Crystal, Theory, Interfacial energy γ [J m⁻²]
PtGe₂ contact on 4H-SiC (0001̄), ML-r2SCAN meta-GGA, 1.35
PdCoO₂ contact on Si (111), ML-r2SCAN meta-GGA, -5.09
NbIr contact on AlSb (001), ML-r2SCAN meta-GGA, 0.72
PtSi contact on AlGaSb₂ (001), ML-r2SCAN meta-GGA, 0.31
AuGa₂ contact on AlN (101̄0), ML-r2SCAN meta-GGA, 1.73
ErGa₃ contact on GaN (101̄0), ML-r2SCAN meta-GGA, 0.68
ErSi contact on 6H-SiC (0001̄), ML-r2SCAN meta-GGA, 2.06
Hf3Rh5 on BP(001), ML-r2SCAN meta-GGA, 1.23
NiSi2 on AlGaN2(0001), ML-r2SCAN meta-GGA, 1.16
"Ca₂N contact on Si (111), with segregated Mo", ML-r2SCAN meta-GGA, 0.10
NiGa contact on CdS (0001), ML-r2SCAN meta-GGA, 0.79
TiIr contact on c-BN (110), ML-r2SCAN meta-GGA, 2.91